Task: estimate the ML-r²SCAN+rVV10 result for tetragonal LaP₂Rh (P4/nmm, #129).
Answer: bulk modulus 113 GPa

Task: estimate the ML-r²SCAN result for orthorhombic Mg₅N₅Nb (Pbcm, #57).
Answer: bulk modulus 127 GPa